Machine-learning estimates for known or invented materials (not calculations):

With ML-hybrid DFT (HSE06), we obtain for Ba3CaO4 (space group P2/m) a predicted electronic band gap Eg with SOC included of 3.32 eV.
Calculations on LaAlBe2O5 (space group P21/c) with ML-r2SCAN shifted to the HSE06 gap yield a direct absorption coefficient at 589 nm of 0.0 per μm.